Machine-learning estimates (not first-principles results).

ML-r2SCAN+rVV10 run on AsRhI₇Cl (space group C2/m, #12) finished: effective mass of electrons = 0.78 m0
ML-r2SCAN run on ordered Sr₀.₅Ca₀.₅SnTeO₆ (space group P2₁, #4) finished: directionally averaged lattice thermal conductivity κl at 300 K for a monoisotopic composition (Peierls–Boltzmann equation, r2SCAN) = 4.7 W/mK